Properties predicted by machine learning for materials that may not exist.

C16H15NO3S2 (space group P-1) by ML-r²SCAN+rVV10 → mean electron mass 7 m_e